In0.125Ga0.875As0.6875P0.3125/GaSb0.25As0.75 heterostructure on Ge(110) | ML-HSE06 + SOC (remark: this method failed a lab check) | conduction-band offset (GaAs0.75Sb0.25 minus In0.125Ga0.875As0.6875P0.3125): 0.04 eV
Al0.875Ga0.125As/AlAs0.5625P0.4375 on GaAs(110) | ML-HSE06 + SOC (remark: this method failed a lab check) | conduction-band offset (AlAs0.5625P0.4375 minus Al0.875Ga0.125As): -0.20 eV
Ga0.8125Al0.1875As/Ga0.625In0.375P heterostructure on In0.75Al0.25As(001) | ML-HSE06 + SOC (remark: this method failed a lab check) | conduction-band offset (In0.375Ga0.625P minus Al0.1875Ga0.8125As): 0.17 eV
Hg0.125Cd0.875S0.625Se0.375/Zn0.1875Cd0.8125S0.9375Se0.0625 heterostructure on Zn0.375Cd0.625Se(001) | ML-HSE06 + SOC (remark: this method failed a lab check) | conduction-band offset (Zn0.1875Cd0.8125S0.9375Se0.0625 minus Hg0.125Cd0.875S0.625Se0.375): 0.34 eV
Al0.4375In0.5625As/AlSb0.75As0.25 heterostructure on GaSb(001) | ML-HSE06 + SOC (remark: this method failed a lab check) | conduction-band offset (AlAs0.25Sb0.75 minus In0.5625Al0.4375As): 0.71 eV
In0.3125Al0.6875As0.375P0.625/Al0.625In0.375As heterostructure on GaAs(001) | ML-HSE06 + SOC (remark: this method failed a lab check) | conduction-band offset (In0.375Al0.625As minus In0.3125Al0.6875As0.375P0.625): 0.12 eV
Ga0.1875In0.8125As/Ga0.125In0.875As heterostructure on InP(001) | ML-HSE06 + SOC (remark: this method failed a lab check) | conduction-band offset (In0.875Ga0.125As minus In0.8125Ga0.1875As): -0.02 eV
In0.125Al0.4375Ga0.4375N/Ga0.8125In0.1875N heterostructure on AlN(0001) | ML-HSE06 + SOC (remark: this method failed a lab check) | conduction-band offset (In0.1875Ga0.8125N minus In0.125Al0.4375Ga0.4375N): -0.63 eV
MgTe0.75Se0.25/Hg0.5Mg0.5Se0.4375Te0.5625 heterostructure on CdTe(001) | ML-HSE06 + SOC (remark: this method failed a lab check) | conduction-band offset (Hg0.5Mg0.5Se0.4375Te0.5625 minus MgSe0.25Te0.75): -1.25 eV
Al0.125Ga0.875As0.5625Sb0.4375/In0.125Al0.875As0.8125P0.1875 heterostructure on GaAs(001) | ML-HSE06 + SOC (remark: this method failed a lab check) | conduction-band offset (In0.125Al0.875As0.8125P0.1875 minus Al0.125Ga0.875As0.5625Sb0.4375): -0.16 eV
AlSb/InP heterostructure on GaSb(001) | ML-HSE06 + SOC (remark: this method failed a lab check) | conduction-band offset (InP minus AlSb): -0.97 eV
MgS0.375Se0.625/Hg0.375Mg0.625S on GaAs0.8125Sb0.1875(001) | ML-HSE06 + SOC (remark: this method failed a lab check) | conduction-band offset (Hg0.375Mg0.625S minus MgS0.375Se0.625): -1.14 eV
In0.5Ga0.5As/GaAs on ZnSe(110) | ML-HSE06 + SOC (remark: this method failed a lab check) | conduction-band offset (GaAs minus In0.5Ga0.5As): 0.28 eV
AlP/Zn0.75Cd0.1875Mg0.0625S0.375Se0.625 heterostructure on GaP(001) | ML-HSE06 + SOC (remark: this method failed a lab check) | conduction-band offset (Zn0.75Cd0.1875Mg0.0625S0.375Se0.625 minus AlP): 0.19 eV
GaN/In0.1875Al0.125Ga0.6875N on GaN(0001) | ML-HSE06 + SOC (remark: this method failed a lab check) | conduction-band offset (In0.1875Al0.125Ga0.6875N minus GaN): -0.38 eV
GaAs0.3125P0.6875/GaAs0.1875Sb0.8125 on GaAs(001) | ML-HSE06 + SOC (remark: this method failed a lab check) | conduction-band offset (GaAs0.1875Sb0.8125 minus GaAs0.3125P0.6875): -0.01 eV